A fitted model's guesses (not calculations):

Within ML-DFT (r2SCAN), YCu₂ in contact with β-Ga₂O₃(100) is found to have an interface energy of -3.53 J/m². VAu2 on BAs(001) was studied in ML-DFT (r2SCAN), where its interface energy equals 0.79 J/m². V₃B₂ in contact with AlGaSb₂(001) was studied in ML-DFT (r2SCAN), where its interface energy equals 1.55 J/m². Within ML-DFT (r2SCAN), MoRh₃ in contact with Ge(111) is found to have an interface energy of 0.09 J/m². TaPt3 on Si(111), with segregated Se was studied in ML-DFT (r2SCAN), where its interface energy equals 0.34 J/m². Within ML-DFT (r2SCAN), V₃Sb in contact with Si(001) is found to have an interface energy of 0.98 J/m². Y on InAlP2(110) was studied in ML-DFT (r2SCAN), where its interface energy equals -3.15 J/m². CoZn13 on GaN(10-10) was studied in ML-DFT (r2SCAN), where its interface energy equals 1.33 J/m². Within ML-DFT (r2SCAN), Ag₃Sb in contact with GaSb(001) is found to have an interface energy of 0.52 J/m². ScAs in contact with Si(001), with segregated In was studied in ML-DFT (r2SCAN), where its interface energy equals 1.25 J/m². Within ML-DFT (r2SCAN), VIr in contact with Si(001), with segregated Pd is found to have an interface energy of 0.31 J/m². Within ML-DFT (r2SCAN), SrVO₃ in contact with Ge(001) is found to have an interface energy of 0.00 J/m². MgIn in contact with AlN(101̄0) was studied in ML-DFT (r2SCAN), where its interface energy equals 1.56 J/m². Nb₃Ga in contact with SiGe(110) was studied in ML-DFT (r2SCAN), where its interface energy equals 0.35 J/m². Within ML-DFT (r2SCAN), InP₃ in contact with 3C-SiC(001) is found to have an interface energy of 1.60 J/m². Within ML-DFT (r2SCAN), Cu₂As in contact with AlGaN₂(0001) is found to have an interface energy of 1.21 J/m². Within ML-DFT (r2SCAN), LaCo5 on GaN(0001) is found to have an interface energy of 1.21 J/m². Ti₃AlC₂ in contact with AlGaN₂(101̄0) was studied in ML-DFT (r2SCAN), where its interface energy equals -1.55 J/m². Within ML-DFT (r2SCAN), RuO2 on InP(001) is found to have an interface energy of -2.06 J/m². Within ML-DFT (r2SCAN), Ta2AlC on AlGaSb2(110) is found to have an interface energy of 1.06 J/m². Fe3Si on H-terminated diamond(111) was studied in ML-DFT (r2SCAN), where its interface energy equals 1.82 J/m². Within ML-DFT (r2SCAN), CrB on SiGe(110) is found to have an interface energy of 1.74 J/m². ScPt₃ in contact with AlGaSb₂(001) was studied in ML-DFT (r2SCAN), where its interface energy equals 0.22 J/m². Within ML-DFT (r2SCAN), Ca₂In in contact with Cd₂SeTe(001) is found to have an interface energy of -2.33 J/m². Within ML-DFT (r2SCAN), Er5Si3 on Si(001), with segregated Sn is found to have an interface energy of 0.54 J/m². Within ML-DFT (r2SCAN), Eu in contact with InGaAs₂(001) is found to have an interface energy of -3.55 J/m². ScPd₃ in contact with BeTe(001) was studied in ML-DFT (r2SCAN), where its interface energy equals 0.41 J/m². Within ML-DFT (r2SCAN), Y₅Sn₃ in contact with Si(001), with segregated As is found to have an interface energy of -0.12 J/m². Within ML-DFT (r2SCAN), ZrPd₃ in contact with BAs(001) is found to have an interface energy of 1.13 J/m². Within ML-DFT (r2SCAN), Er in contact with α-Ga₂O₃(0001) is found to have an interface energy of -7.07 J/m². Nb₃Ga in contact with O-terminated diamond(111) was studied in ML-DFT (r2SCAN), where its interface energy equals -4.80 J/m². ScPd on 6H-SiC(0001) was studied in ML-DFT (r2SCAN), where its interface energy equals 1.50 J/m².